These calculated values have been blurred a little, so none is exact.

When the C-doped a-Ti₀.₅₀Si₀.₅₀/Si contact (sample 18, dopant on Si site 12 in the film, coordination 8 Ti + 1 Si) is treated with approximate r2SCAN (Ansatz, on VASP's structure, k points: 4), the bulk-to-site segregation energy is about -0.09 eV.
Based on approximate r2SCAN (VASP, relaxed, spin orbit: False), the bulk-to-site segregation energy for the In-on-Si defect in atomic layer 3 (site 2, next to 4 Si atoms) of the Si/amorphous Ti₀.₅₀Si₀.₅₀ junction, sample 11 is estimated at about -1.41 eV.
System: substitutional In on Si site 2 (2 Ti and 4 Si neighbors) in layer 2 of the a-Ti₀.₅₀Si₀.₅₀/Si interface (sample 9); functional: approximate r2SCAN (VASP, relaxed, spin orbit: False); bulk-to-site segregation energy: about -1.2 eV.
The approximate r2SCAN (Ansatz, unrelaxed) number for the bulk-to-site segregation energy of Sn for Si in plane 1 (site 1, with 3 Ti and 3 Si as neighbours) at a contact of amorphous Ti0.50Si0.50 on Si, sample 11 is about -0.51 eV.
Turning to S for Si in the film (site 8, with 4 Ti and 5 Si as neighbours) at a contact of amorphous Ti0.50Si0.50 on Si, wide sample 4, the approximate HSE06 with spin–orbit coupling bulk-to-site segregation energy amounts to -2.6 eV.
Density functional theory with approximate HSE06 (VASP, unrelaxed) puts the bulk-to-site segregation energy for S replacing Si in atomic layer 5 of the interface between amorphous Ti₀.₅₀(Si,Ge)0.50 and Si₀.₅Ge₀.₅ (site 3, coordinated to 1 Ge and 3 Si, wide sample 3) at about -0.70 eV.
The bulk-to-site segregation energy obtained with approximate r2SCAN (Ansatz, on VASP's structure, k points: 4) for sample 10 of the interface between amorphous Ti₀.₅₀(Si,Ge)0.50 and the underlying Si₀.₅Ge₀.₅ with P-for-Ge substitution in the film (site 11, adjacent to 6 Ti and 2 Si) is about -1.27 eV.
The bulk-to-site segregation energy for the sulfur atom replacing silicon at film site 8, with 4 titanium and 5 silicon neighbours, in wide sample 4 of an amorphous Ti₀.₅₀Si₀.₅₀ contact to silicon, according to approximate HSE06 with spin–orbit coupling, is about -2.99 eV.
For substitutional Sb on Si site 2 (1 Co and 4 Si neighbors) in layer 2 of the a-Co₀.₅₀Si₀.₅₀/Si interface (sample 1), approximate HSE06 with spin–orbit coupling gives the bulk-to-site segregation energy as about -0.36 eV.
Approximate r2SCAN (VASP, unrelaxed) bulk-to-site segregation energy for the sulfur atom replacing silicon at film site 1, with 2 titanium and 4 silicon neighbours, in wide sample 4 of an amorphous Ti₀.₅₀Si₀.₅₀ contact to silicon: about -1.71 eV.
For reference, the approximate r2SCAN (Ansatz, unrelaxed) bulk-to-site segregation energy for P substituting for Si in atomic plane 3 of the interface between amorphous Ti₀.₅₀(Si,Ge)0.50 and Si₀.₅Ge₀.₅ (site 2, coordinated by 2 Ge and 2 Si, sample 12) is -0.42 eV.
Here the bulk-to-site segregation energy for the B-doped a-Ti₀.₅₀Si₀.₅₀/Si contact (sample 3, dopant on Si site 2 in the film, coordination 4 Ti + 4 Si) is given by approximate HSE06 with spin–orbit coupling as -0.2 eV.
